formula, method, remark, EWF [eV]
crystalline AlHf on an amorphous alumina substrate, ML-r2SCAN meta-GGA, a learned potential made the glass; this method failed a lab check, 3.66